{"compound": "amorphous SiO2/HfO2 with a mixed-oxide dipole layer (75% Ag, 25% Sc)", "method": "ML-r2SCAN", "remark": "a learned potential made the glass; this method failed a lab check; the HfO2 is largely crystalline", "ΔVt [V]": -0.853}
{"compound": "amorphous SiO2/HfO2 with a mixed-oxide dipole layer (75% Na, 25% Rb)", "method": "ML-r2SCAN", "remark": "a learned potential made the glass; this method failed a lab check; the HfO2 is largely crystalline", "ΔVt [V]": -1.846}